Estimated by a model fitted to DFT

| compound | space group | system | method | migration barrier [eV] |
|---|---|---|---|---|
| 3C-CSi | F4̄3m | indium interstitial migration, q=+1 | ML-r2SCAN | 2.2 |
| monoclinic O₂Zr | P2₁/c | iron interstitial migration, q=+2 | ML-r2SCAN | 3.1 |